Machine-learning estimates, not calculations

According to ML-estimated DFT-HSE06, a pair made of a substitutional Zr dopant and a substitutional vanadium dopant in diamond cubic Si (Fd-3m) has a binding energy (positive if they attract) (between neutral defects) of 0.37 eV.
At the ML-predicted HSE06 level, the first-neighbour pair formed by substitutional P on the O site and Si at a site normally held by La in hexagonal La2O3 shows a binding energy (positive if they attract) (P_O(+7) + Si_La(+1) → P_O–Si_La(+8)) of 0.94 eV.
According to surrogate HSE06, a complex of a K_i interstitial and a N interstitial in 4H-SiC (P63mc) has a binding energy for all-neutral constituents of 2.42 eV.
According to ML-predicted HSE06, interstitial Cu next to interstitial Fe in α-quartz SiO2 (P3221) has a E_B (neutral) of 1.29 eV.
At the estimated HSE06 level, a complex of Ti replacing a Ga atom and a vacancy on the P site in zinc-blende GaP shows a fixed-charge binding energy for Ti_Ga(+1) + v_P(+1) → Ti_Ga–v_P(+2) of 0.19 eV.
At the ML-predicted HSE06 level, a nearest-neighbor pair of a Na_i interstitial and interstitial F in bixbyite Sc2O3 shows a Fermi-level-dependent binding energy at mid-gap of 0.61 eV.
At the estimated HSE06 level, C on the B site paired with W on the B site in bulk hexagonal BN shows a charge-conserving binding energy for C_B(+1) + W_B(+2) → C_B–W_B(+3) of -1.53 eV.
According to surrogate HSE06, the P_O-O_i pair in monoclinic ZrO2 has a reaction energy gain for P_O(+1) + O_i(-2) → P_O–O_i(-1) of 2.02 eV.
At the ML-predicted HSE06 level, the first-neighbour pair formed by substitutional Ga on the Ge site and one Se atom in place of a host Ge atom in diamond-cubic Ge (Fd-3m) shows a binding energy evaluated at the conduction band's bottom of 0.94 eV.
According to ML-HSE06, the Mg_Hf-Cu_i pair in HfO2 (Pca21) has an energy lowering upon pairing, Mg_Hf(-2) + Cu_i(-1) → Mg_Hf–Cu_i(-3) of 0.18 eV.
At the ML-estimated HSE06 level, the 1NN complex of a single Al atom replacing Ga with a single Ta atom replacing Ga in wurtzite GaN shows a binding energy (positive if they attract) (Fermi level at mid-gap) of 0 eV.
At the surrogate HSE06 level, a nearest-neighbor pair of a hydrogen atom at an interstitial site and a hydrogen interstitial in bixbyite In2O3 (Ia-3) shows a binding energy of the neutral pair of -0.28 eV.
According to ML-estimated HSE06, fluorine in place of one oxygen atom paired with tellurium at an oxygen site in Hf0.5Zr0.5O2 in hafnia's polar orthorhombic form, with Hf and Zr in alternate (001) planes has a fixed-charge binding energy (q = +5) of -0.22 eV.
According to ML-HSE06, Al on B's site next to As on B's site in cubic BAs (F-43m) has a charge-neutral pair binding energy of 0.09 eV.
According to estimated HSE06, a complex of substitutional Mg on the Y sublattice and S replacing an O atom in bixbyite Y2O3 has a defect-pair binding energy for Mg_Y(-1) + S_O(0) → Mg_Y–S_O(-1) of 0.77 eV.
According to ML-estimated HSE06, Zr on the Ge site next to an extra, interstitial Fe atom in SiGe, ordered as zinc blende (the real alloy is random) has a binding energy of the pair in charge state 0 of 0.31 eV.
According to estimated HSE06, a Na_i interstitial beside a Sn_C substitution in diamond (C) has a complex binding energy for total charge +1 of 0.03 eV.
At the ML-predicted HSE06 level, F at an interstitial site next to Ti occupying one Ga site in beta-Ga2O3 (C2/m) shows a binding energy with the Fermi level at mid-gap of 0.86 eV.
At the ML-estimated HSE06 level, interstitial Cl immediately neighbouring a single Sb atom replacing Ca in fluorite CaF2 shows a binding energy (positive if they attract) (Sb_Ca(+1) + Cl_i(0) → Sb_Ca–Cl_i(+1)) of 0.31 eV.
According to estimated HSE06, a Na interstitial beside Y on the Zn site in crystalline InGaZnO4, with Ga and Zn ordered in rows has a neutral-state association energy of -0.27 eV.
According to ML-estimated HSE06, a complex of substitutional Br on the As site and Ti on the Ga sublattice at nearest-neighbour separation in zinc-blende GaAs (F-43m) has a binding energy (positive if they attract) (Br_As(0) + Ti_Ga(0) → Br_As–Ti_Ga(0)) of 0.5 eV.
At the estimated HSE06 level, a complex of an As atom occupying a Si site and a Sn atom occupying a Si site in beta-Si3N4 (P63/m) shows a binding energy evaluated at the conduction band's bottom of -1.53 eV.
At the ML-HSE06 level, a nearest-neighbor pair of Y at a Ce site and substitutional P on the Ce sublattice in fluorite CeO2 shows a binding energy in the neutral charge state of 2.97 eV.
At the ML-estimated HSE06 level, the nearest-neighbour pair of the Mn_Sn substitutional defect and Ti substituting for Sn in rutile SnO2 shows a binding energy with the Fermi level at the valence band's top of -0.19 eV.